Estimates, from a fitted model

# ML-estimated lowest direct gap [eV]; ML-estimated heat conductivity [W/(cm K)]; ML-estimated modulus of rigidity [gigapascals]; ML-estimated volume per atom [Å³ per atom]
Ti4CoCu3O12 2.15, 0.029, 81, 10.15
SrErNaSe3 3.39, 0.019, 26.0, 26.4
GeS0.8Se0.2 (Pnma, orthorhombic) 1.49, 0.015, 22.4, 21.0
EuLu2S4 1.61, 0.016, 36.8, 23.2
NbAg3Te4 1.78, 0.011, 11.0, 30.9
LiSmPtO3 2.32, 0.034, 54, 12.56
ScCuSe2 1.60, 0.022, 30.9, 20.8
Sn0.85Ti0.15GeSe3 1.23, 0.0071, 14.0, 26.4
Ta0.7Hf0.3N0.5O1.5 2.78, 0.041, 119, 11.27
KInO2 4.38, 0.059, 53, 14.34
Ba3Zr3PF23 8.93, 0.013, 19.7, 14.67
In5Cu0.88Ag0.12S8 1.64, 0.028, 24.2, 22.4
Ge0.98Ga0.02 0.79, 0.14, 44.0, 22.9
Mn2SnSe4 1.10, 0.017, 23.7, 23.6
CsBeAs (P63/mmc, hexagonal) 1.71, 0.041, 25.2, 26.9
Tl2B2SeO3 2.67, 0.013, 15.1, 18.23